Learned estimates of DFT results for known or invented materials (not simulated directly)

| compound | space group | functional | Debye temperature [K] |
|---|---|---|---|
| Ti3GeC2 | P63/mmc | ML-r²SCAN | 719 |
| SrNi2Si2C | Cm | ML-r²SCAN | 473 |
| Ca2Mg3Al | R-3m | ML-r²SCAN | 409 |
| Co3Ga4 | P4/mmm | ML-r²SCAN | 434 |